A fitted model's guesses (not simulated directly)

When the Ru–V antisite pair in VRuSi (space group #62) (charge: 0) is calculated with ML-DFT-r2SCAN, the energy to exchange two nearby atoms is 1.10 eV.
We ran ML-DFT-r2SCAN on the Ge–Ca antisite pair in CaAl2GeO6 (space group #1) (charge: 0) and found that its energy to exchange two nearby atoms is 3.34 eV.
When the F–O antisite pair in LaY7O8F8 (space group #129) (charge: 0) is calculated with ML-DFT-r2SCAN, the energy to exchange two nearby atoms is 0.03 eV.
We ran ML-DFT-r2SCAN on the C–La antisite pair in lanthanum carbide (space group #71) (charge: 0) and found that its energy to exchange two nearby atoms is 9.02 eV.
We ran ML-r²SCAN+rVV10 on the Al–Zn antisite pair in Sc3Al5Zn3Ag2S16 (space group #7) (charge: 0) and found that its energy to exchange two nearby atoms is 0.28 eV.
When the Fe–Ge antisite pair in FeGe3 (space group #2) (charge: 0) is calculated with ML-DFT-r2SCAN, the energy to exchange two nearby atoms is 2.10 eV.
We ran ML-DFT-r2SCAN on the Zn–Zr antisite pair in Zr2Zn (space group #140) (charge: 0) and found that its energy to exchange two nearby atoms is 1.48 eV.
We ran ML-r²SCAN+rVV10 on the K–Np antisite pair in K2NpBr6 (space group #136) (charge: 0) and found that its energy to exchange two nearby atoms is 2.58 eV.
We ran ML-DFT-r2SCAN on Ga and Zn on each other's sites in YZnGa (space group P63/mmc) (charge: 0) and found that its energy to exchange two nearby atoms is 0.21 eV.
When the Ca–Sn antisite pair in dolomite-type CaSn(BO3)2 (charge: 0) is calculated with ML-DFT-r2SCAN, the energy to exchange two nearby atoms is 2.74 eV.
We ran ML-DFT-r2SCAN on the La–Y antisite pair in LaY3O6 (space group #11) (charge: 0) and found that its energy to exchange two nearby atoms is 0.35 eV.
We ran ML-r²SCAN+rVV10 on the Ga–Be antisite pair in BeGa4As4Se (space group #160) (charge: 0) and found that its energy to exchange two nearby atoms is 0.14 eV.
We ran ML-DFT-r2SCAN on the Ge–Sb antisite pair in Ni2GeSb (space group #31) (charge: 0) and found that its energy to exchange two nearby atoms is 0.37 eV.
When As and W on each other's sites in WAs3 (space group I4/mmm) (charge: 0) is calculated with ML-DFT-r2SCAN, the energy to exchange two nearby atoms is 3.11 eV.
When the Tb–Co antisite pair in orthorhombic perovskite terbium cobaltate (charge: 0) is calculated with ML-r²SCAN+U, the energy to exchange two nearby atoms is 3.63 eV.
We ran ML-r²SCAN+rVV10 on the Cl–Sn antisite pair in ScInSnCl6 (space group #149) (charge: 0) and found that its energy to exchange two nearby atoms is 1.83 eV.